Machine-learning estimates, not calculations

Cu(111) [Fm-3m] grown on BaTe3(100) [P-421m] by ML-estimated r2SCAN+rVV10 (remark: this method failed a lab check: work of separation) → separation work 1.34 J/m2
DyCl3(010) [Cmcm] grown on Bi2In4S9(100) [P21/m] by ML-estimated r2SCAN+rVV10 → separation work 0.19 J/m2
Sn(100) [I41/amd] grown on Pd2Si(11-21) [P-62m] by ML-estimated r2SCAN+rVV10 → separation work 1.67 J/m2
W(110) [Im-3m] grown on LaH2(111) [Fm-3m] by ML-estimated r2SCAN+rVV10 → separation work 2.48 J/m2
PaIr3(100) [Pm-3m] grown on MgAl2O4(100) [Fd-3m] by ML-estimated r2SCAN+rVV10 (remark: this method failed a lab check: work of separation) → separation work 2.94 J/m2
Tl(0001)–ScPO4(100) (zircon type) interface by ML-estimated r2SCAN+rVV10 (remark: this method failed a lab check: a work of adhesion's change between two substrates) → ideal work of separation (W_sep) 0.45 J/m2
BaCu2O2(001) [I41/amd] grown on Ba2NF(10-14) [R-3m] by ML-estimated r2SCAN+rVV10 → separation work 1.47 J/m2
AgMg(110)–LaInO3(001) (orthorhombic perovskite type) interface by ML-estimated r2SCAN+rVV10 (remark: this method failed a lab check: a work of adhesion's change between two substrates) → ideal work of separation (W_sep) 1.76 J/m2
Pnnm PtGe2(110) on I41md NbAs(101) by ML-estimated r2SCAN+rVV10 → separation work 2.02 J/m2
TiAl(101)–ZnAl2O4(001) (spinel type) interface by ML-estimated r2SCAN+rVV10 (remark: this method failed a lab check: a work of adhesion's change between two substrates) → ideal work of separation (W_sep) 1.47 J/m2
CoSi(110) [P213] grown on BeSe(110) [F-43m] by ML-estimated r2SCAN+rVV10 (remark: this method failed a lab check: work of separation) → separation work 0.49 J/m2
Ti5Se4(100) [I4/m] grown on Cu15Si4(110) [I-43d] by ML-estimated r2SCAN+rVV10 → separation work 1.36 J/m2